Machine-learning estimates for known or invented materials (not simulated directly):

[ML-DFT-r2SCAN] Ge₃Pt₂S₅ (space group P4̄): shear modulus = 36.8 GPa
[ML-r2SCAN+rVV10] BaPr₃Mg₄ (space group P3m1): shear modulus = 16.2 GPa
[ML-DFT-r2SCAN] Sn₃Fe₇Ga₂ (space group R3̄m): shear modulus = 56 GPa
[ML-r2SCAN+U] La₂BiFeO₆ (space group P1): shear modulus = 40.5 GPa
[ML-DFT-r2SCAN] YAu3O6 (space group R-3): shear modulus = 31.0 GPa
[ML-r2SCAN+rVV10] Ni₂Se₄Br (space group Cmcm): shear modulus = 21.9 GPa
[ML-DFT-r2SCAN] Ba2Ca2HfZn2Au (space group R3m): shear modulus = 12.1 GPa
[ML-r2SCAN+rVV10] Cs₆TeSe₂I₁₈ (space group P1): shear modulus = 5.1 GPa
[ML-DFT-r2SCAN] nickel hydrogencyanamide (space group Pnnm): shear modulus = 19.9 GPa
[ML-r2SCAN+rVV10] CaGeS₃ (space group P2₁/c): shear modulus = 18.0 GPa
[ML-r2SCAN+U] CaFe₂(SO₃)₄ (space group P1): shear modulus = 25.3 GPa
[ML-DFT-r2SCAN] TaNbO₄ (space group F4̄3m): shear modulus = 56 GPa
[ML-DFT-r2SCAN] PuAl₃AgMoO₁₀ (space group P1̄): shear modulus = 57 GPa
[ML-DFT-r2SCAN] CuSbOTe (space group Pbcm): shear modulus = 20.8 GPa
[ML-DFT-r2SCAN] Hf2MgMnO6 (space group Cmme): shear modulus = 73 GPa
[ML-r2SCAN+U] Li₂₆Mn₉Ni₄Ge₃O₃₂ (space group P1): shear modulus = 55 GPa